Properties predicted by machine learning (not first-principles results):

We ran ML-r²SCAN on Sc3Ni2Al4 in C2/m and found that its DOS at the Fermi level is 0.45 per eV per atom.
We ran ML-r²SCAN on ZrAgIn2Al4 in P4/mmm and found that its DOS at the Fermi level is 0.29 per eV per atom.
We ran ML-r²SCAN on Au3Tl in P63/mmc and found that its DOS at the Fermi level is 0.30 per eV per atom.
When Ti3Ag2In3 in Immm is calculated with ML-r²SCAN, the DOS at the Fermi level is 0.40 per eV per atom.